Rough figures, taken from calculations and perturbed at random

approximate HSE06 gives Sn on Hf's site next to a vacancy of Hf in monoclinic HfO2 (space group P21/c) (remark: Sn_Hf–v_Hf(-4) may not be converged; Sn_Hf–v_Hf can rearrange into a lower defect; v_Hf(-4) may not be converged) a complex binding energy (energy released on pairing) for Fermi level in the middle of the gap of 0.13 eV. approximate HSE06 predicts that a vacancy–hydrogen defect pair (V_O–H_i) in hexagonal lanthanum sesquioxide (space group P-3m1) has a (3-/2-) level relative to the valence band maximum of 4.52 eV. approximate HSE06 gives a calcium–fluorine defect pair (CaGa–FN) in alpha-gallium mononitride a complex binding energy (energy released on pairing) for Fermi level at the conduction band minimum of 1.22 eV. approximate HSE06 predicts that a carbon–yttrium defect pair (CO–YZr) in monoclinic hafnium zirconate (space group Pc) (long-range-ordered alloy) has a (-/+) level relative to the valence band maximum of 2.93 eV. approximate HSE06 predicts that La on Al's site next to Y on Al's site in α-Al2O3 (space group R-3c) has a complex binding energy (energy released on pairing) for La_Al• + Y_Al× ⇌ (La_Al-Y_Al)• of 0.29 eV. approximate HSE06 predicts that a nitrogen–titanium defect pair (NO–TiGa) in β-gallium sesquioxide (space group C2/m) has a complex binding energy (energy released on pairing) for N_O• + Ti_Ga• ⇌ (N_O-Ti_Ga)•• of -0.05 eV. approximate HSE06 gives a boron–oxygen defect pair (BN–ON) in hexagonal boron nitride a (0/+) level relative to the valence band maximum of 1.91 eV. approximate HSE06 gives diffusion of interstitial cobalt in bulk 2H-tungsten(IV) sulfide (q=+1, unpaired electrons: 2) a 2D migration barrier in the (0 0 1) plane of 0.46 eV. approximate HSE06 predicts that Ge on Al's site next to interstitial N in wurtzite AlN (space group P63mc) has a (2-/0) level relative to the valence band maximum of 4.92 eV. approximate HSE06 gives a germanium–germanium defect pair (GeSi–GeSi) in β-trisilicon tetranitride (space group P63/m) (remark: Ge_Si–Ge_Si(-4) has rearranged away from the named sites; Ge_Si–Ge_Si(-4) may not be converged; some electrons of Ge_Si–Ge_Si(-4) may be the host's own) a complex binding energy (energy released on pairing) for Ge_Si′′ + Ge_Si′′ ⇌ (Ge_Si-Ge_Si)′′′′ of -1.68 eV. approximate HSE06 predicts that a nitrogen–silicon defect pair (NO–SiZr) in m-zirconium(IV) oxide (remark: the host may rearrange around N_O(+3)) has a complex binding energy (energy released on pairing) for N_O••• + Si_Zr× ⇌ (N_O-Si_Zr)••• of 2.22 eV. approximate HSE06 gives a sulfur–nickel defect pair (S_Si–Ni_i) in c-elemental silicon (remark: S_Si–Ni_i(-1) has rearranged away from the named sites; S_Si–Ni_i(-2) has rearranged away from the named sites; at or just beyond a band edge in HSE06) a (2-/-) level's depth below the conduction band minimum of 0.35 eV. approximate HSE06 predicts that a magnesium–yttrium defect pair (MgTi–YTi) in anatase titanium(IV) oxide (space group I41/amd) has a complex binding energy (energy released on pairing) for Mg_Ti′′ + Y_Ti′ ⇌ (Mg_Ti-Y_Ti)′′′ of -0.69 eV. approximate HSE06 predicts that a vacancy–hydrogen defect pair (V_Ga–H_i) in zinc-blende gallium monophosphide (remark: v_Ga can rearrange into a lower defect) has a complex binding energy (energy released on pairing) for neutral defects of 3.63 eV. approximate HSE06 predicts that a chlorine–gallium defect pair (ClC–GaSi) in 4H-carborundum has a (+/2+) level relative to the valence band maximum of 2.02 eV. approximate HSE06 predicts that Al migration by the interstitial mechanism in CdTe (space group F-43m) (zinc-blende, charge +1) has a three-dimensional migration energy of 0.72 eV.